Surrogate-model predictions

{"formula": "wurtzite BeO", "case": "extra, interstitial H atom beside a Ga_Be substitution", "xc": "ML-estimated HSE06", "binding energy evaluated at the valence band's top [eV]": -0.93}
{"formula": "ZB GaAs", "case": "Re_Ga-Y_Ga complex", "xc": "ML-predicted HSE06", "neutral-state association energy [eV]": 0.14}
{"formula": "TiO2", "case": "+3 state of Mn atom at an interstitial site, rutile", "xc": "ML-predicted r2SCAN", "long-range migration barrier [eV]": 0.97}
{"formula": "sinoite (Si2N2O)", "case": "In on Si's site next to interstitial H", "xc": "ML-predicted HSE06", "remark": "shallow levels aren't counted", "energy of the +1/0 transition above the valence band top [eV]": 0.11}
{"formula": "HfO2", "sg": "Pca21", "case": "N on O's site next to P on Hf's site", "xc": "estimated HSE06", "pair binding energy (N_O(-1) + P_Hf(-3) → N_O–P_Hf(-4)) [eV]": -0.19}
{"formula": "4H-SiC", "sg": "P63mc", "case": "nearest-neighbour configuration of Ge at a site normally held by C and a vacancy on the Si sublattice", "xc": "ML-HSE06", "binding energy (positive if they attract) (Ge_C(0) + v_Si(-2) → Ge_C–v_Si(-2)) [eV]": 2.78}
{"formula": "beta-Si3N4", "case": "La_Si substitution next to silicon on the nitrogen site", "xc": "estimated HSE06", "remark": "shallow levels aren't counted", "+3/+2 ionization level above the VBM [eV]": 1.07}
{"formula": "LiTaO3", "case": "interstitial Ru atom carrying total charge +4, rhombohedral", "xc": "ML-estimated HSE06", "energy barrier for diffusion (excluding formation) [eV]": 2.87}
{"formula": "monoclinic ZrO2", "sg": "P21/c", "case": "Mg on Zr's site next to a vacancy of Zr", "xc": "ML-predicted HSE06", "Fermi-level-dependent binding energy at mid-gap [eV]": -1.05}
{"formula": "CuAu-I ordered InGaAs2", "sg": "P-4m2", "case": "Al on Ga's site next to Be on Ga's site, an ordered alloy", "xc": "estimated HSE06", "pair binding energy for a Fermi level at the conduction band's bottom [eV]": -0.02}
{"formula": "rutile GeO2", "case": "I at a site normally held by O next to a single N atom replacing O", "xc": "ML-HSE06", "binding energy (positive if they attract) (Fermi level at the valence band's top) [eV]": -0.55}
{"formula": "silicon", "case": "+3 state of diffusing Y interstitials", "xc": "surrogate r2SCAN", "migration barrier [eV]": 1.46}